1. NaSm4AuO8 (Cmmm): ML-DFT-HSE06 ε_inf 4.06
2. SrLiAgSnS4 (P-1): ML-DFT-HSE06 ε_inf 5.12
3. TiGeO4 (I-4m2): ML-DFT-r2SCAN ε_inf 4.86
4. AcSbO2Se (Cmcm): ML-r2SCAN and r2SCAN+rVV10 ε_inf 5.86